# A fitted model's guesses for real and hypothetical materials (not first-principles results)

Cd0.25Zn0.75O/In0.1875Al0.1875Ga0.625N on ZnO(10−10) was studied in ML-HSE06 with spin–orbit coupling (remark: this method failed a lab check), where its valence band discontinuity ΔE_v (positive if higher in Cd0.25Zn0.75O) equals 0.10 eV.